{"compound": "PtZr₂N₂", "space_group": "P3̄m1", "system": "(0001) surface plane", "method": "ML-r2SCAN meta-GGA", "surface energy [J/m²]": 1.07}
{"compound": "Zr3Ge", "space_group": "P63/mmc", "system": "(10-11) surface", "method": "ML-r2SCAN meta-GGA", "surface energy [J/m²]": 1.73}
{"compound": "Sr₄Ac₂BiTeO₃", "space_group": "Cm", "system": "(010) surface plane", "method": "ML-r2SCAN meta-GGA", "surface energy [J/m²]": 0.53}
{"compound": "Ta₆CrSi", "space_group": "Pm3̄", "system": "(312) surface plane", "method": "ML-r2SCAN meta-GGA", "surface energy [J/m²]": 2.72}